Formula, Functional, Remark, Result
"In0.5625Al0.4375As0.9375Sb0.0625/AlAs1−xSbx (x = 0.875) heterojunction, coherently strained to (001)-oriented InP", ML-HSE06 + SOC, this method failed a lab check, valence band discontinuity ΔEv (positive if higher in In0.5625Al0.4375As0.9375Sb0.0625) -0.49 eV
"InAs/In0.4375Al0.5625As0.4375P0.5625 heterojunction, coherently strained to (001)-oriented InP", ML-HSE06 + SOC, this method failed a lab check, valence band discontinuity ΔEv (positive if higher in InAs) 0.55 eV